Compound; Symmetry; Method; Remark; Result
MgNbCu3Mo2O10; P-1; ML-r2SCAN+U; -; average electron effective mass 2.20 m_0
CsCa3AsPtO8; #148; ML-r2SCANh; without LO-TO splitting; highest-frequency Γ mode without LO–TO splitting 741 cm⁻¹
Si16Sb22Te54S8 glass; -; an ML model of a learned potential; -; mass density (ρ) 4.83 g/cm^3
Rb2Mg2Te2Se; #12; ML-r2SCAN+rVV10; -; average electron effective mass 0.275 m_0